Mg2Be6O9 (C2, no. 5)
functional: ML-r2SCAN
transverse elastic wave velocity vt: 5.79 km s⁻¹

Ca3La3TaPdRh2 (P2/m, no. 10)
functional: ML-r2SCAN
transverse elastic wave velocity vt: 1.71 km s⁻¹

Mg3V4Lu (P4/mmm, no. 123)
functional: ML-r2SCAN
transverse elastic wave velocity vt: 2.87 km s⁻¹

V4CoNiP2 (C2/m, no. 12)
functional: ML-r2SCAN
transverse elastic wave velocity vt: 3.99 km s⁻¹

SmHfScFeC2N2 (P3m1, no. 156)
functional: ML-r2SCAN
transverse elastic wave velocity vt: 3.81 km s⁻¹

Hf3SiC2 (P63/mmc, no. 194)
functional: ML-r2SCAN
transverse elastic wave velocity vt: 3.48 km s⁻¹

ZrCr6In6 (Amm2, no. 38)
functional: ML-r2SCAN
transverse elastic wave velocity vt: 2.61 km s⁻¹

Sc5SnPt5 (C2/m)
functional: ML-r2SCAN
transverse elastic wave velocity vt: 1.98 km s⁻¹

ErPdPb (P-62m, no. 189)
functional: ML-r2SCAN
transverse elastic wave velocity vt: 1.83 km s⁻¹

TiZn2CoMo2O8 (P-1)
functional: ML-r2SCAN+U
transverse elastic wave velocity vt: 3.13 km s⁻¹

Lu3Mg2Sb3O14 (R-3m, no. 166)
functional: ML-r2SCAN
transverse elastic wave velocity vt: 3.81 km s⁻¹

La3RhAl3Si2 (P-62m)
functional: ML-r2SCAN
transverse elastic wave velocity vt: 2.91 km s⁻¹

Mg4Ga10Co2NiPd2 (Fm-3m, no. 225)
functional: ML-r2SCAN
transverse elastic wave velocity vt: 2.51 km s⁻¹

Fe7Co24As (Pm-3m, no. 221)
functional: ML-r2SCAN
transverse elastic wave velocity vt: 2.85 km s⁻¹

LaMgAu4Pt2 (Pmm2)
functional: ML-r2SCAN
transverse elastic wave velocity vt: 1.48 km s⁻¹

Ba3Al9GaAg7Au (F-43m)
functional: ML-r2SCAN
transverse elastic wave velocity vt: 2.19 km s⁻¹

Hf3CrRu2 (P4/mmm, no. 123)
functional: ML-r2SCAN
transverse elastic wave velocity vt: 2.71 km s⁻¹

Ca3Rh4Te13 (Pm-3n, no. 223)
functional: ML-r2SCAN
transverse elastic wave velocity vt: 1.98 km s⁻¹

Y2Mg2Ru2O (Imma, no. 74)
functional: ML-r2SCAN
transverse elastic wave velocity vt: 2.88 km s⁻¹

La5Al3Zn12Ag17Au (I4/mcm)
functional: ML-r2SCAN
transverse elastic wave velocity vt: 1.92 km s⁻¹

BaMgIn2Al (I-4m2, no. 119)
functional: ML-r2SCAN
transverse elastic wave velocity vt: 2.46 km s⁻¹

Y2GaTe (Cmcm, no. 63)
functional: ML-r2SCAN+rVV10
transverse elastic wave velocity vt: 2.67 km s⁻¹

BiAlTeO6 (Pna21, no. 33)
functional: ML-r2SCAN
transverse elastic wave velocity vt: 3.42 km s⁻¹

Ba5LaCo6 (Pnma, no. 62)
functional: ML-r2SCAN
transverse elastic wave velocity vt: 1.40 km s⁻¹